{"formula": "beta-Ca", "case": "Zn in dilute solid solution", "xc": "ML-r2SCAN", "solution energy relative to the elemental solute [eV]": 0.2}
{"formula": "amorphous Zn48Ga33Sn13Al6 oxide", "xc": "ML-r2SCAN+rVV10", "remark": "a learned potential made the glass", "tensile modulus [GPa]": 107}
{"formula": "Ba0.5Pb0.5Hf0.5Ti0.5O3–LaAl0.25Sc0.75O3 heterointerface on BaZr0.75Ti0.25O3(001)", "xc": "an ML model of a dielectric-dependent hybrid + spin-orbit coupling", "remark": "this method failed a lab check", "valence band offset ΔE_v (positive if lower in LaAl0.25Sc0.75O3) [eV]": 0.5}
{"formula": "amorphous Tb0.7Nb0.3O1.8 on 4H-SiC", "xc": "ML-r2SCAN with hybrid band edges", "remark": "a learned potential made the glass; this method failed a lab check; 4f levels left out", "conduction band offset ΔE_c (positive if lower in 4H-SiC) [eV]": -0.2}
{"formula": "CaFe2O4", "sg": "I41/a, tetragonal", "xc": "ML-r2SCAN", "ε(0)": 16}
{"formula": "BaGeMoO6", "sg": "P-31c, trigonal", "xc": "ML-r2SCAN", "effective hole mass [m0]": 2.4}
{"formula": "KScGeO4 (010)", "sg": "Pnma, orthorhombic", "xc": "ML-r2SCAN+rVV10", "VBM depth below vacuum [eV]": 5.7}
{"formula": "PbZr0.25Ti0.75O3–LaScO3 heterointerface on KNbO3(001)", "xc": "an ML model of a dielectric-dependent hybrid + spin-orbit coupling", "remark": "this method failed a lab check", "conduction band offset ΔE_c (positive if lower in PbZr0.25Ti0.75O3) [eV]": 2.8}
{"formula": "amorphous Si-La-K-O-N (cation ratio Si:La:K = 52:40:8, N/(N+O) = 0.47)", "xc": "ML-r2SCAN with HSE06's shift", "remark": "a learned potential made the glass; this method failed a lab check", "estimated Tauc band gap [eV]": 3.9}
{"formula": "LiBeGa4As5", "sg": "I-4", "xc": "ML-r2SCAN+rVV10", "shear modulus G [GPa]": 45}
{"formula": "bilayer PdCl2", "xc": "ML-r2SCAN+rVV10", "remark": "this method failed a lab check", "work of separation W_sep [J/m^2]": 0.26}
{"formula": "In0.8125Al0.1875As0.5P0.5/In0.375Al0.625As on InP(001)", "xc": "ML-HSE06 + spin-orbit coupling", "remark": "this method failed a lab check", "conduction band offset ΔE_c (positive if lower in In0.8125Al0.1875As0.5P0.5) [eV]": 0.4}
{"formula": "In0.875Ga0.125As–In0.8125Ga0.1875As heterointerface on InAs(110)", "xc": "ML-HSE06 + spin-orbit coupling", "remark": "this method failed a lab check", "conduction band offset ΔE_c (positive if lower in In0.875Ga0.125As) [eV]": 0.0}
{"formula": "amorphous TaZrSiOx (Ta:Zr:Si = 62:20:18)", "xc": "ML-r2SCAN+rVV10", "remark": "a learned potential made the glass", "tensile modulus [GPa]": 90}
{"formula": "Al4TiO8", "sg": "C2/m, monoclinic", "xc": "ML-r2SCAN", "remark": "without LO-TO splitting", "top zone-centre optical mode [cm-1]": 886}
{"formula": "Bi2SF4 (211)", "sg": "P42/mnm, tetragonal", "xc": "ML-r2SCAN", "VBM depth below vacuum [eV]": 6.1}
{"formula": "amorphous Ta43W34Ge23 oxide", "xc": "ML-r2SCAN+rVV10", "remark": "a learned potential made the glass", "tensile modulus [GPa]": 56}
{"formula": "MgMn6V2P7", "sg": "P4mm, tetragonal", "xc": "ML-r2SCAN", "plasma energy ħω_p [eV]": 1.8}
{"formula": "HoNi4Al8", "sg": "I4/mmm, tetragonal", "xc": "ML-r2SCAN", "remark": "4f levels left out", "estimated electronic band gap [eV]": 0.0}
{"formula": "KRbPdF6", "sg": "P2/c, monoclinic", "xc": "ML-HSE06", "estimated electronic band gap [eV]": 4.4}
{"formula": "amorphous Ge–Sb (88 at.% Ge and 12 at.% Sb)", "xc": "ML-r2SCAN", "remark": "a learned potential made the glass", "total dielectric constant (electronic + ionic)": 26}
{"formula": "TiO(SeO4)", "sg": "P4/n, tetragonal", "case": "(001) surface plane", "xc": "ML-r2SCAN+U", "VBM depth below vacuum [eV]": 9.4}
{"formula": "In0.375Ga0.625As–InP heterointerface on In0.25Al0.75P(001)", "xc": "ML-HSE06 + spin-orbit coupling", "remark": "this method failed a lab check", "conduction band offset ΔE_c (positive if lower in In0.375Ga0.625As) [eV]": 0.1}
{"formula": "Mo", "case": "Ir in dilute solid solution", "xc": "ML-r2SCAN", "solution energy relative to the elemental solute [eV]": 0.3}
{"formula": "LiCd4PSe7", "sg": "Pnma", "xc": "ML-r2SCAN", "effective hole mass [m0]": 1.1}
{"formula": "Zr2VN4", "sg": "C2/m, monoclinic", "xc": "ML-r2SCAN+rVV10", "plasma energy ħω_p [eV]": 2.2}
{"formula": "BaAg2 (011)/trigonal La2O3 (01-11)", "xc": "ML-r2SCAN+rVV10 with HSE06 band edges", "remark": "this method failed a lab check", "Schottky barrier Φ_n [eV]": 1.4}
{"formula": "Rh2Si on top of ZnO (0001)", "xc": "ML-r2SCAN", "specific interface energy γ_i [J/m^2]": 1.0}
{"formula": "N-doped Ir at 550 K", "xc": "ML-r2SCAN", "GB segregation free energy [eV]": -1.2}
{"formula": "Ir2Si (100)/BeS (110)", "xc": "ML-r2SCAN+rVV10 with HSE06 band edges", "remark": "this method failed a lab check", "Schottky barrier Φ_n [eV]": 2.0}
{"formula": "Fe(110) on C(110) (diamond structure)", "xc": "ML-r2SCAN+rVV10", "remark": "this method failed a lab check", "W_sep [J/m^2]": 5.2}
{"formula": "Ce2Co3Ag3P10Se6O46", "sg": "P-1, triclinic", "xc": "ML-r2SCAN, quasi-harmonic to first order", "r²SCAN orientation-averaged coefficient of linear thermal expansion at 300 K [ppm/°C]": 11}